Rough figures, taken from calculations and perturbed at random.

The approximate r2SCAN meta-GGA number for the E_bind (energy cost of separating the pair) for Li_Al′′ + S_N^{•} -> (Li_Al–S_N)′ of a complex of a S dopant on a N site and a Li dopant on an Al site in wurtzite aluminum nitride is about 1.60 eV.
Entry for a complex of a P dopant on a Si site and a N dopant on an O site in zircon-type hafnium silicate: approximate r2SCAN meta-GGA lowest energy found at a separation of 3.53 Å relative to the nearest-neighbor pair (charge state 0) = 0.70 eV.
Our approximate r2SCAN meta-GGA estimate of the segregation energy from bulk InP for Al- or In-site Sn at the In0.5Al0.5As-on-InP(001) interface (impurity sheet density 0.72×10¹⁴ cm⁻²) is about -0.07 eV.
With exchange and correlation described by approximate HSE06 hybrid DFT, the segregation energy relative to bulk silicon for Mg in place of Ge or Si at the interface of Si0.75Ge0.25 on Si(001) (1.69×10¹⁴ per cm²) (remark: the alloy is an ordered stand-in) is -0.28 eV.
The approximate HSE06+SOC result for the ΔE_c (In0.0625Al0.9375N relative to In0.1875Ga0.8125N) of the InGaN (In fraction 0.1875)–InAlN (In fraction 0.0625) heterointerface on a (0001) Al0.0625Ga0.9375N substrate is about 1.30 eV.
The GB segregation free energy that approximate r2SCAN meta-GGA assigns to Cr in the Au matrix (T = 800 K) is -0.3 eV.
Entry for interstitial F at the In0.5Al0.5P/In0.5Ga0.5P(001) interface (impurity sheet density 1.55×10¹⁴ cm⁻²): approximate HSE06 hybrid DFT E(dopant in In0.5Al0.5P) − E(dopant in In0.5Ga0.5P) = -0.65 eV.
The trap level E_t − E_v (-1/+1) for a complex of a Si dopant on an Al site and a Ga dopant on an Al site in wurtzite aluminum nitride (P63mc), according to approximate r2SCAN meta-GGA, is about 5.0 eV.
Entry for a complex of Zn on the Ga site and a N dopant on an O site in IGZO (InGaZnO4) (P2/m, ordered alloy): approximate HSE06 hybrid DFT E_bind (energy cost of separating the pair) for neutral pair from neutral constituents = 0.49 eV.
In this work, the ΔE_v (KErS2 relative to BaS3) for tetragonal barium trisulfide (101) with a rhombohedral KErS2(0001) overlayer (remark: 4f levels left out) at the approximate r²SCAN+rVV10 with HSE06 band edges level is -0.47 eV.
The ΔE_c (BiOCl relative to InOBr) that approximate r²SCAN+rVV10 with HSE06 band edges assigns to a bismuth oxychloride/indium oxybromide van der Waals heterostructure is about -0.38 eV.
At the approximate HSE06 hybrid DFT level, the trap depth E_c − E_t (-2/-1) for C on O's site next to Mg on Si's site in α-quartz SiO2 (P3221) is about 2.07 eV.
